Rough figures, taken from calculations and perturbed at random

approximate HSE06 predicts that P at the Si position complexed with Cl at the C position (P_Si–Cl_C) in 4H-carborundum has a complex binding energy (> 0 is attractive) for neutral defects of 1.87 eV.
approximate HSE06 gives Ta at the Hf position complexed with La at the Hf position (Ta_Hf–La_Hf) in hafnium(IV) oxide (Pca21, no. 29) (remark: some electrons of La_Hf–Ta_Hf(-4) may be the host's own; La_Hf–Ta_Hf(-4) may not be converged; some electrons of Ta_Hf(-3) may be the host's own) a complex binding energy (> 0 is attractive) for (La_Hf-Ta_Hf)⁻⁴ formed from La_Hf⁻¹ + Ta_Hf⁻³ of -0.28 eV.
approximate HSE06 gives B at the Si position complexed with Al at the Si position (B_Si–Al_Si) in low quartz (silicon(IV) oxide) a complex binding energy (> 0 is attractive) for (Al_Si-B_Si)⁻¹ formed from Al_Si⁻¹ + B_Si⁰ of 0.59 eV.
approximate HSE06 predicts that La on Al's site next to Mg on Al's site in alpha-Al2O3 (R-3c) has a complex binding energy (> 0 is attractive) for neutral defects of 1.35 eV.